Rough figures, taken from calculations and perturbed at random

* α-Al2O3, C on Al's site next to Ti on Al's site: approximate HSE06 (remark: C_Al–Ti_Al(0) has rearranged away from the named sites) ε(+2/0) referenced to the valence band edge 3.75 eV
* monoclinic ZrO2 (P21/c), N_O-H_i complex: approximate HSE06 ε(+2/0) − E_V 1.39 eV